Estimated by a model fitted to DFT

fcc Pt [Fm-3m], diffusion of the Ge_Pt-Vac_Pt complex by ML-predicted DFT (r2SCAN) → migration barrier 0.98 eV
WC-type TaN [P-6m2], diffusion of the Cr_N-Vac_N complex by surrogate DFT (r2SCAN) → migration barrier 4.89 eV
fcc Au [Fm-3m], diffusion of the Mo_Au-Vac_Au complex by ML-estimated DFT (r2SCAN) → migration barrier 1.04 eV
BeO [P63mc], N migration by the interstitial mechanism, wurtzite, charge +3 by estimated DFT (r2SCAN) → migration barrier 2.31 eV
rutile TiO2 [P42/mnm], Se_i migration, 6+ charge state by surrogate DFT (r2SCAN) → migration barrier 1.14 eV
β-Ga2O3 [C2/m], Pd_i migration, neutral charge state by ML-predicted hybrid DFT (HSE06) → migration barrier 0.33 eV
zinc-blende CdTe [F-43m], S_i migration, 2+ charge state by ML-predicted DFT (r2SCAN) → migration barrier 0.66 eV
ZrO2 [P21/c], Cr migration by the interstitial mechanism, monoclinic, charge 0 by surrogate DFT (r2SCAN) → migration barrier 2.48 eV
zinc-blende AlAs [F-43m], P_i migration, 1+ charge state by ML-predicted DFT (r2SCAN) → migration barrier 0.72 eV
InP [F-43m], C migration by the interstitial mechanism, zinc-blende, charge -2 by estimated hybrid DFT (HSE06) → migration barrier 1.3 eV
diamond-cubic Si [Fd-3m], diffusion of the Pt_Si-Vac_Si complex, 2- charge state by ML-DFT (r2SCAN) → migration barrier 1.6 eV
Ag [Fm-3m], Pd migration by the vacancy mechanism, fcc, on Ag's site, paired with a vacancy of Ag by estimated DFT (r2SCAN) → migration barrier 0.72 eV
diamond-cubic Ge [Fd-3m], diffusion of the Mg_Ge-Vac_Ge complex, 4- charge state by ML-DFT (r2SCAN) → migration barrier 1.45 eV
zinc-blende ZnTe [F-43m], Cr_i migration, 3+ charge state by ML-hybrid DFT (HSE06) → migration barrier 1.19 eV
LiTaO3 [R3c], As migration by the vacancy mechanism, rhombohedral, on O's site, paired with a vacancy of O, charge -1 by estimated DFT (r2SCAN) → migration barrier 3.53 eV
diamond-cubic C [Fd-3m], diffusion of the Zn_C-Vac_C complex, 2+ charge state by ML-DFT (r2SCAN) → migration barrier 7.32 eV
monoclinic HfO2 [P21/c], W_i migration, 3+ charge state by estimated hybrid DFT (HSE06) → migration barrier 2.97 eV
rock-salt MgO [Fm-3m], Cl_i migration, 1- charge state by ML-predicted DFT (r2SCAN) → migration barrier 1.46 eV
C54 TiSi2 [Fddd], diffusion of the Pd_Si-Vac_Si complex by estimated DFT (r2SCAN) → migration barrier 1.2 eV
GeO2 [P42/mnm], W migration by the interstitial mechanism, rutile, charge +2 by estimated DFT (r2SCAN) → migration barrier 2.05 eV
wurtzite GaN [P63mc], Ti_i migration, neutral charge state by surrogate DFT (r2SCAN) → migration barrier 1.82 eV
ZnS [F-43m], Zr migration by the interstitial mechanism, zinc-blende, charge +3 by ML-estimated DFT (r2SCAN) → migration barrier 1.45 eV
zinc-blende BN [F-43m], diffusion of the Se_N-Vac_N complex, neutral charge state by ML-DFT (r2SCAN) → migration barrier 7.5 eV
zinc-blende GaP [F-43m], Lu_i migration, 3+ charge state by ML-estimated DFT (r2SCAN) → migration barrier 1.96 eV